Rough figures, taken from calculations and perturbed at random

* monoclinic HfO2 (P21/c), silicon substituting for hafnium paired with an oxygen vacancy: approximate HSE06 binding energy of the -1 complex 1.4 eV
* 4H-SiC, extra C atom between lattice sites with interstitial O as its nearest neighbour: approximate HSE06 +2/+1 level relative to the VBM 1.29 eV